Estimated by a model fitted to DFT

wurtzite AlN (space group P63mc), Fe on Al's site next to O on N's site / surrogate HSE06 (remark: shallow levels aren't counted) / ε(+/0) − E_v: 2.34 eV
InP, substitutional Ga on the P site adjacent to substitutional Ga on the P site / ML-HSE06 (remark: shallow levels aren't counted) / ε(-/2-) − E_v: 1.12 eV